Surrogate-model predictions

Task: estimate the ML-HSE06 hybrid DFT result for the $\mathrm{Li_{Al}}$–$\mathrm{Cl_{O}}$ complex in α-alumina (space group R$\bar{3}$c) (remark: shallow levels aren't counted).
Answer: trap level E$_{t}$ − E$_{v}$ (1−/0) 1.36 eV

Task: estimate the surrogate HSE06 hybrid DFT result for the $\mathrm{Ni_{i}}$–$\mathrm{F_{O}}$ complex in beta-gallium oxide (space group C2/m) (remark: shallow levels aren't counted).
Answer: trap level E$_{t}$ − E$_{v}$ (1+/2+) 2.71 eV

Q: What does surrogate HSE06 hybrid DFT give for the $\mathrm{Mg_{C}}$–$\mathrm{In_{C}}$ complex in 3C-silicon carbide (remark: shallow levels aren't counted)?
A: The trap level E$_{t}$ − E$_{v}$ (0/1+) is 0.99 eV.

Q: What does ML-predicted HSE06 hybrid DFT give for the $\mathrm{F_{N}}$–$\mathrm{C_{N}}$ complex in wurtzite gallium nitride (space group P6$_{3}$mc) (remark: shallow levels aren't counted)?
A: The trap level E$_{t}$ − E$_{v}$ (1−/1+) is 3.03 eV.

Q: What does surrogate HSE06 hybrid DFT give for Hf on B's site next to O on N's site in BN (space group F-43m) (remark: shallow levels aren't counted)?
A: The trap level E$_{t}$ − E$_{v}$ (1+/2+) is 3.44 eV.

Q: What does ML-estimated HSE06 hybrid DFT give for the $\mathrm{V_{Hf}}$–$\mathrm{N_{O}}$ complex in ferroelectric orthorhombic hafnium oxide (remark: shallow levels aren't counted)?
A: The trap level E$_{t}$ − E$_{v}$ (5−/3−) is 3.08 eV.

Task: estimate the estimated HSE06 hybrid DFT result for As on O's site next to interstitial N in α-quartz SiO2 (space group P3221) (remark: shallow levels aren't counted).
Answer: trap level E$_{t}$ − E$_{v}$ (3+/4+) 0.01 eV

Q: What does ML-predicted HSE06 hybrid DFT give for the $\mathrm{Fe_{i}}$–$\mathrm{Cu_{i}}$ complex in cubic diamond (carbon) (remark: shallow levels aren't counted)?
A: The trap level E$_{t}$ − E$_{v}$ (0/1+) is 3.21 eV.